Estimates for ideal, clean interfaces

Y(0001) on top of baddeleyite-structured HfO<sub>2</sub>(111) / ML-predicted r2SCAN+rVV10 (remark: this method failed a lab check: a work of adhesion's change between two substrates) / work of separation 2 J/m²
I4/mmm Gd2BiO2(101) on P-421c Pd4S(110) / ML-predicted r2SCAN+rVV10 / work of separation 2.4 J/m²
P-6m2 WN(10-10) on Fm-3m Pb(100) / ML-predicted r2SCAN+rVV10 / work of separation 0.7 J/m²
R-3m B<sub>6</sub>As(0001) deposited on P-3m1 MgO<sub>2</sub>H<sub>2</sub>(0001) / ML-predicted r2SCAN+rVV10 / work of separation 0.4 J/m²
R-3m CsICl<sub>2</sub>(10-11) deposited on R-3 Ba<sub>2</sub>BiSbO<sub>6</sub>(11-20) / ML-predicted r2SCAN+rVV10 / work of separation 0.6 J/m²
Fd-3m HfMo<sub>2</sub>(110) deposited on P4<sub>2</sub>/mnm RuO<sub>2</sub>(100) / ML-predicted r2SCAN+rVV10 / work of separation 5.6 J/m²
Sr(001) on top of Ta-terminated tungsten carbide-structured TaN(10−11) / ML-predicted r2SCAN+rVV10 (remark: this method has passed no lab check, and failed one on pairs that react) / work of separation 1.8 J/m²
P6<sub>3</sub>/mmc Co(10-10) deposited on P-3m1 HfTe<sub>2</sub>(0001) / ML-predicted r2SCAN+rVV10 / work of separation 1 J/m²
I4/mmm ZrH2(101) on P4/nmm SrHBr(001) / ML-predicted r2SCAN+rVV10 (remark: this method failed a lab check: work of separation) / work of separation 0.3 J/m²
Pm-3n Mo<sub>3</sub>Ge(111) deposited on P4<sub>1</sub>2<sub>1</sub>2 Ti<sub>5</sub>Si<sub>4</sub>(100) / ML-predicted r2SCAN+rVV10 / work of separation 4.8 J/m²
R-3m TlSbTe<sub>2</sub>(0001) deposited on P-3m1 AgScSe<sub>2</sub>(10-10) / ML-predicted r2SCAN+rVV10 / work of separation 0.4 J/m²
Cmmm Nb<sub>5</sub>B<sub>6</sub>(010) deposited on Fm-3m Li<sub>3</sub>Sb(100) / ML-predicted r2SCAN+rVV10 (remark: this method failed a lab check: work of separation) / work of separation 1.9 J/m²
R-3m Sb<sub>2</sub>Te<sub>3</sub>(0001) deposited on Cmc2<sub>1</sub> Ag<sub>5</sub>SbS<sub>4</sub>(110) / ML-predicted r2SCAN+rVV10 / work of separation 0.3 J/m²
I4/m Hf<sub>5</sub>Te<sub>4</sub>(110) deposited on I-42d AgGaTe<sub>2</sub>(101) / ML-predicted r2SCAN+rVV10 (remark: this method failed a lab check: work of separation) / work of separation 0.7 J/m²
P-6m2 MoP(10-11) deposited on Immm Nb<sub>3</sub>B<sub>4</sub>(001) / ML-predicted r2SCAN+rVV10 / work of separation 4.6 J/m²
Pnma Co<sub>2</sub>Si(100) deposited on P4<sub>1</sub>32 Ta<sub>3</sub>Al<sub>2</sub>C(100) / ML-predicted r2SCAN+rVV10 / work of separation 5.9 J/m²
Pm-3m HfIr<sub>3</sub>(100) deposited on Pnma PtGe(001) / ML-predicted r2SCAN+rVV10 / work of separation 4.1 J/m²
Fm-3m Ag(110) deposited on F-43m InP(111)A / ML-predicted r2SCAN+rVV10 (remark: this method failed a lab check: work of separation) / work of separation 1.5 J/m²
Pnma ZrGe(010) deposited on Im-3m Ta(110) / ML-predicted r2SCAN+rVV10 / work of separation 3.6 J/m²
I4<sub>1</sub>/amd Sn(101) deposited on Pm-3m CoGa(110) / ML-predicted r2SCAN+rVV10 / work of separation 2 J/m²
P6<sub>3</sub>/mmc RhTe(10-11) deposited on R-3m KDyS<sub>2</sub>(0001) / ML-predicted r2SCAN+rVV10 (remark: this method failed a lab check: work of separation) / work of separation 0.4 J/m²
Zn(0001) on top of SrMoO<sub>4</sub>(112) / ML-predicted r2SCAN+rVV10 (remark: this method failed a lab check: a work of adhesion's change between two substrates) / work of separation 0.4 J/m²
F-43m TiPtSn(100) deposited on Pm-3m KMgF<sub>3</sub>(100) / ML-predicted r2SCAN+rVV10 / work of separation 0.4 J/m²
P63/mmc PdTe(0001) on Fd-3m Bi2Ru2O7(110) / ML-predicted r2SCAN+rVV10 / work of separation 1.6 J/m²